compound & symmetry & method & predicted band gap [eV] \\
\hline
Nb2CuSn & P4/mmm & ML-DFT (r2SCAN) & 0.00 \\
KRbCu$_2$Hg$_2$S$_4$ & Amm2, No. 38 & ML-r²SCAN+rVV10 & 1.13 \\